Crystal; Method; Contact potential [eV]
cubic HfRu(100)/cubic SrHg(110) interface, coincidence cell 4; ML-r2SCAN+rVV10; 1.25
tetragonal TiAlN2(001) [rock salt (100)]/hexagonal MoC(11-20) interface; ML-r2SCAN+rVV10; -2.65